# Surrogate-model predictions for possibly hypothetical materials

Formula; Space group; Theory; Estimated least direct gap [eV]
trigonal MnSr₂F₆; P3̄m1, No. 164; ML-GW (G0W0@r²SCAN); 7.66
monoclinic CdMgHf₃Lu₄O₁₄; P2₁/c, No. 14; ML-r²SCAN; 4.24
rhombohedral Br₆MoO₆; R3̄, No. 148; ML-HSE06; 1.33
hexagonal AgCuSr₂Sb₂; P6̄m2, No. 187; ML-HSE06; 0.61
trigonal NbMnKCl₆; P3̄1c, No. 163; ML-HSE06; 1.91
tetragonal VRb₃K₃PO₈; I4̄2m, No. 121; ML-r²SCAN; 3.63
hexagonal InNH₃I₃; P6₃, No. 173; ML-r²SCAN; 2.42
monoclinic YKCs₂Cl₆; P2₁/c, No. 14; ML-HSE06; 6.82
K2CuPO4; P21/m; ML-HSE06; 4.29
Al3Mg2CrS8; R-3m; ML-HSE06; 3.11
monoclinic YLuGe₂O₇; P2₁/c, No. 14; ML-HSE06; 5.53
monoclinic Bi₃Tl₄Zr₂Li₃F₃₀; C2/c, No. 15; ML-r²SCAN; 3.25
GeIrTe; P21; ML-HSE06; 1.35
orthorhombic AgRb₂F₈; Cmmm, No. 65; ML-HSE06; 2.31
C14H12O8Mg2; I41/a; ML-HSE06; 5.60
tetragonal ordered Ti₀.₇₅Zr₀.₂₅O₂; P4̄2m, No. 111; ML-HSE06; 4.24
monoclinic Fe₂AgKSe₄; P2, No. 3; ML-r²SCAN; 1.02
orthorhombic AlBi₃O₆; Cmc2₁, No. 36; ML-r²SCAN; 3.18
cubic Sr₃RaF₈; Pm3̄m, No. 221; ML-r²SCANh; 8.29
orthorhombic InLaBa₂S₅; Cmc2₁, No. 36; ML-r²SCAN+rVV10; 2.10
monoclinic ordered Cs₀.₂₅Rb₁.₇₅Be₂O₃; P2₁/c, No. 14; ML-HSE06; 4.74
orthorhombic PbP₂S₆; Fdd2, No. 43; ML-r²SCAN+rVV10; 2.49
monoclinic BaCu₃O₆; P2₁, No. 4; ML-HSE06; 1.78
rhombohedral RbPF₆; R3̄, No. 148; ML-r²SCAN; 8.29
triclinic SnTi₃Hf₄O₁₆; P1̄, No. 2; ML-r²SCAN+U; 3.51
Ge8H7N2O3; P-62m; ML-r²SCAN+rVV10; 1.57
orthorhombic AuBa₂F₆; Cmce, No. 64; ML-HSE06; 3.15
tetragonal Al₂Be₂MgN₄; P4/m, No. 83; ML-HSE06; 4.55
orthorhombic TlPO₄; Cmcm, No. 63; ML-r²SCAN; 1.94
monoclinic V₂NiCu₂O₈; C2/m, No. 12; ML-r²SCAN+U; 1.74
trigonal PtSrPoO₆; P312, No. 149; ML-r²SCAN; 1.55
Mo(MgO4)Mg; P4/nmm; ML-r²SCAN+U; 1.41